Machine-learning estimates for possibly hypothetical materials (not simulated directly)

crystal	symmetry	system	functional	remark	result
Re(0001)/1L-WSe<sub>2</sub>	-	-	ML-r²SCAN+rVV10	-	ideal work of separation (unrelaxed) 1.2 J/m2
Cu<sub>3</sub>Ag<sub>3</sub>P<sub>2</sub>S<sub>8</sub>	P1	Tm substituting for Ag, in the growth environment that most promotes this defect	ML-r²SCAN with HSE06 band edges	further charges may be stable	defect formation enthalpy with the Fermi energy at midgap 2.8 eV
MgSO4	Cmcm	Cu on Mg's site	ML-HSE06	further charges may be stable	acceptor ionization energy (0/−) 3.8 eV
calcium molybdenum sulfide (CaMo<sub>3</sub>S<sub>4</sub>)	P-1	-	ML-r²SCAN+rVV10	-	compression modulus 80 GPa
Sn<sub>4</sub>Rh<sub>3</sub>RuFe<sub>3</sub>Ti<sub>4</sub>	P-43m	-	ML-r²SCAN	-	compression modulus 161 GPa
intermetallic LuSn<sub>2</sub> (114)	Cmcm	-	ML-r²SCAN	-	surface energy γ 0.9 J/m2
monolayer MoSi2N4 on Td-WTe2	-	-	ML-r²SCAN+rVV10 with HSE06 band edges	this method failed a lab check	electron barrier height 0.9 eV
Er5Ga3 on 4H-SiC(000-1)	-	-	ML-r²SCAN with HSE06 band edges	this method failed a lab check; 4f levels left out	electron barrier height 1.8 eV
La2ScInO	P4/mmm	-	ML-r²SCAN	-	mean linear CTE at 300 K 11 ppm/°C
TaTeP	P-6m2	-	ML-r²SCAN+rVV10	without LO-TO splitting	highest-frequency Γ mode without LO–TO splitting 382 1/cm
junction between In<sub>0.3125</sub>Ga<sub>0.6875</sub>As<sub>0.375</sub>Sb<sub>0.625</sub> and Ga<sub>0.9375</sub>Al<sub>0.0625</sub>Sb, pseudomorphic on InAs(001)	-	-	ML-HSE06+SOC	this method failed a lab check	barrier height for holes going from In<sub>0.3125</sub>Ga<sub>0.6875</sub>As<sub>0.375</sub>Sb<sub>0.625</sub> to Al<sub>0.0625</sub>Ga<sub>0.9375</sub>Sb -0.1 eV
Y<sub>2</sub>O<sub>2</sub>Se	P-3m1	temperature: 300	ML-r²SCAN	-	isotropic average of the lattice thermal conductivity tensor at 300 K without isotopic disorder (phonon Boltzmann equation, r2SCAN meta-GGA) 16 W/mK